ML estimates for real and hypothetical materials (not simulated directly):

Calculations on the PbZrS<sub>3</sub>/KTaO<sub>3</sub> heterojunction on PbHf<sub>0.75</sub>Ti<sub>0.25</sub>O<sub>3</sub>(001) with an ML model of a dielectric-dependent hybrid+SOC (remark: this method failed a lab check) yield a band offset VBM(PbZrS<sub>3</sub>) − VBM(KTaO<sub>3</sub>) of 0.55 eV.
With an ML model of a dielectric-dependent hybrid+SOC, we obtain for YAlO3/LaAlO3 on GdScO3(001) (remark: this method failed a lab check) a band offset VBM(YAlO<sub>3</sub>) − VBM(LaAlO<sub>3</sub>) of -0.20 eV.
Calculations on the LaGaO<sub>3</sub>/LaAl<sub>x</sub>In<sub>1−x</sub>O<sub>3</sub> (x = 0.5) heterojunction on YScO<sub>3</sub>(001) with an ML model of a dielectric-dependent hybrid+SOC (remark: this method failed a lab check) yield a band offset VBM(LaGaO<sub>3</sub>) − VBM(LaAl<sub>0.5</sub>In<sub>0.5</sub>O<sub>3</sub>) of 0.08 eV.
With an ML model of a dielectric-dependent hybrid+SOC, we obtain for the PbTiO<sub>3</sub>/Ca<sub>x</sub>Pb<sub>1−x</sub>ZrO<sub>3</sub> (x = 0.5) heterojunction on PbSnO<sub>3</sub>(001) (remark: this method failed a lab check) a band offset VBM(PbTiO<sub>3</sub>) − VBM(Ca<sub>0.5</sub>Pb<sub>0.5</sub>ZrO<sub>3</sub>) of 0.05 eV.
Calculations on β-Al0.25In0.5Ga1.25O3/β-Al0.5In0.5GaO3 on β-Al0.25Ga1.75O3(−201) with an ML model of a dielectric-dependent hybrid+SOC (remark: this method failed a lab check) yield a band offset VBM(β-Al<sub>0.25</sub>In<sub>0.5</sub>Ga<sub>1.25</sub>O<sub>3</sub>) − VBM(β-Al<sub>0.5</sub>In<sub>0.5</sub>GaO<sub>3</sub>) of -0.04 eV.
Calculations on the Ba<sub>x</sub>Pb<sub>1−x</sub>SnO<sub>3</sub> (x = 0.5)/LaAl<sub>x</sub>In<sub>1−x</sub>O<sub>3</sub> (x = 0.5) heterojunction on BiInO<sub>3</sub>(001) with an ML model of a dielectric-dependent hybrid+SOC (remark: this method failed a lab check) yield a band offset VBM(Ba<sub>0.5</sub>Pb<sub>0.5</sub>SnO<sub>3</sub>) − VBM(LaAl<sub>0.5</sub>In<sub>0.5</sub>O<sub>3</sub>) of 0.05 eV.
With an ML model of a dielectric-dependent hybrid+SOC, we obtain for the β-(Al<sub>x</sub>In<sub>1−x</sub>)<sub>2</sub>O<sub>3</sub> (x = 0.75)/β-Al<sub>x</sub>In<sub>1−x</sub>GaO<sub>3</sub> (x = 0.75) heterojunction on β-Al<sub>0.5</sub>Ga<sub>1.5</sub>O<sub>3</sub>(001) (remark: this method failed a lab check) a band offset VBM(β-Al<sub>1.5</sub>In<sub>0.5</sub>O<sub>3</sub>) − VBM(β-Al<sub>0.75</sub>In<sub>0.25</sub>GaO<sub>3</sub>) of -0.20 eV.
With an ML model of a dielectric-dependent hybrid+SOC, we obtain for the β-Al<sub>1.5</sub>In<sub>0.25</sub>Ga<sub>0.25</sub>O<sub>3</sub>/β-Al<sub>x</sub>In<sub>1−x</sub>GaO<sub>3</sub> (x = 0.75) heterojunction on β-Ga<sub>2</sub>O<sub>3</sub>(001) (remark: this method failed a lab check) a band offset VBM(β-Al<sub>1.5</sub>In<sub>0.25</sub>Ga<sub>0.25</sub>O<sub>3</sub>) − VBM(β-Al<sub>0.75</sub>In<sub>0.25</sub>GaO<sub>3</sub>) of -0.26 eV.